| crystal | symmetry | case | theory | remark | result |
|---|---|---|---|---|---|
| LiAl3Cd6Ag2Se12 | C2/m, monoclinic | substitutional As on the Se site (As_Se), at the allowed chemical potentials that minimize its formation energy | ML-r²SCAN with HSE06 band edges | further charges may be stable | formation energy (EF = Eg/2) 1.17 eV |
| monoclinic CaGa2O4 | - | O interstitial (O_i), at the allowed chemical potentials that minimize its formation energy | ML-r²SCAN with HSE06 band edges | further charges may be stable | formation energy (EF = Eg/2) 2.37 eV |
| CuAlS2 | I-42d, tetragonal | substitutional Ge on the S site (Ge_S) | an ML model of the study of a defect (r²SCAN, against HSE06's band edges) | further charges may be stable | ΔEf of the defect at midgap under optimal growth conditions for its formation 2.14 eV |
| CsYMo2O8 | Pccm, orthorhombic | Mo interstitial (Mo_i), at the allowed chemical potentials that minimize its formation energy | ML-r²SCAN with HSE06 band edges | further charges may be stable | formation energy (EF = Eg/2) 1.70 eV |
| monoclinic LaVO4 | - | H interstitial defect (H_i), at the allowed chemical potentials that minimize its formation energy | ML-r²SCAN with HSE06 band edges | further charges may be stable | formation energy (EF = Eg/2) 0.18 eV |
| Ge2SeS | Pmc21 | Al on Ge's site | an ML model of the study of a defect (r²SCAN+rVV10, against HSE06's band edges) | further charges may be stable | ΔEf of the defect at midgap under optimal growth conditions for its formation 1.63 eV |
| SiP | Cmc21, orthorhombic | substitutional As on the P site (As_P), at the allowed chemical potentials that minimize its formation energy | ML-r²SCAN+rVV10 with HSE06 band edges | further charges may be stable | formation energy (EF = Eg/2) -0.04 eV |
| Sc11Nb3O24 | P1, triclinic | substitutional Sn on the Sc site (Sn_Sc) | an ML model of the study of a defect (r²SCAN, against HSE06's band edges, with one trapped carrier's self-interaction removed) | further charges may be stable | ΔEf of the defect at midgap under optimal growth conditions for its formation -0.51 eV |